In4Ga3N7 [P31], temperature: 300 by ML-r²SCAN → mean lattice thermal conductivity with one isotope of each element at 300 K by the Boltzmann equation in r2SCAN 40 W/(m K)
Ca3Pd/a-Al2O3 stack by ML-r²SCAN (remark: a learned potential made the glass) → unrelaxed work of separation 2.4 J/m²
Ca1 F6 Na1 Nd1 [P3] by ML-r²SCAN → static dielectric constant 10
(30-1) Ni1 Pt4 Rh5 surface [C2/m] by ML-r²SCAN → surface energy 2.0 J/m2